A fitted model's guesses for real and hypothetical materials (not first-principles results).

| crystal | symmetry | case | theory | remark | result |
|---|---|---|---|---|---|
| Ga2BaGe2O8 | P21/c, no. 14 | yttrium-for-barium substitution, under the most favorable growth conditions for the defect | ML-r²SCAN with HSE06 band edges | further charges may be stable | midgap formation energy 0.6 eV |
| Sc2O2S | P63/mmc, no. 194 | cerium-for-scandium substitution, under the most favorable growth conditions for the defect | ML-r²SCAN with HSE06 band edges | further charges may be stable | midgap formation energy 0.9 eV |
| AuAg3SeS | I213, no. 199 | strontium-for-silver substitution, under the most favorable growth conditions for the defect | ML-r²SCAN with HSE06 band edges | further charges may be stable | midgap formation energy 1.0 eV |
| As4S5 | P21/m, no. 11 | antimony-for-arsenic substitution | an ML model of the study of a defect (r²SCAN+rVV10, against HSE06's band edges) | further charges may be stable | mid-gap defect formation energy in the most favourable chemical-potential limit 0.2 eV |